# ML estimates for possibly hypothetical materials

Task: estimate the ML-r2SCAN+U result for the (001) surface of Cs2NiSe2 (space group I4/mmm) (from the bulk band edges).
Answer: valence band maximum below the vacuum level 2.86 eV

Q: What does ML-DFT-HSE06 give for the (0001) surface of Rb7Ga(BF4)Br7 (space group R3m) (from the bulk band edges)?
A: The valence band maximum below the vacuum level is 6.11 eV.

Q: What does ML-DFT-r2SCAN give for the Ag2Pd(SeO4)2(011) surface (space group #2) (from the bulk band edges)?
A: The valence band maximum below the vacuum level is 6.40 eV.

Task: estimate the ML-DFT-HSE06 result for the MgTe(11-20) surface (space group #160) (from the bulk band edges).
Answer: valence band maximum below the vacuum level 6.39 eV

Q: What does ML-DFT-HSE06 give for the (131) surface of CrPO4 (space group C2/m) (from the bulk band edges)?
A: The valence band maximum below the vacuum level is 8.36 eV.

Q: What does ML-DFT-HSE06 give for the β-BaZrP2O8(0001) surface (from the bulk band edges)?
A: The valence band maximum below the vacuum level is 6.01 eV.

Q: What does ML-DFT-r2SCAN give for the ZnMoS4(100) surface (space group #82) (from the bulk band edges)?
A: The valence band maximum below the vacuum level is 6.31 eV.

Q: What does ML-r2SCAN+rVV10 give for the (11-22) surface of GaSiAsS (space group P3m1) (from the bulk band edges)?
A: The valence band maximum below the vacuum level is 5.27 eV.

Task: estimate the ML-DFT-HSE06 result for the Zn7CoSe8(110) surface (space group #216) (from the bulk band edges).
Answer: valence band maximum below the vacuum level 6.28 eV

Task: estimate the ML-DFT-HSE06 result for the Sr4SeO3(31-1) surface (space group #12) (from the bulk band edges).
Answer: valence band maximum below the vacuum level 4.31 eV

Q: What does ML-DFT-HSE06 give for the (001) surface of HfO2 (space group I41/amd) (from the bulk band edges)?
A: The valence band maximum below the vacuum level is 8.34 eV.

Q: What does ML-r2SCAN+rVV10 give for the ordered CaTe0.5Se0.5(11-20) surface (space group #187) (from the bulk band edges)?
A: The valence band maximum below the vacuum level is 4.43 eV.

Task: estimate the ML-DFT-HSE06 result for the ordered MgSn0.125Ge0.875As1.5P0.5(1-34) surface (space group #1) (from the bulk band edges).
Answer: valence band maximum below the vacuum level 5.45 eV

Q: What does ML-DFT-r2SCAN give for the SrBe2O3(010) surface (space group #9) (from the bulk band edges)?
A: The valence band maximum below the vacuum level is 5.36 eV.

Task: estimate the ML-DFT-HSE06 result for the BaCO3(001) surface (space group #12) (from the bulk band edges).
Answer: valence band maximum below the vacuum level 5.84 eV

Q: What does ML-DFT-r2SCAN give for the (110) surface of Na2Ti6O13 (space group C2/m) (from the bulk band edges)?
A: The valence band maximum below the vacuum level is 7.02 eV.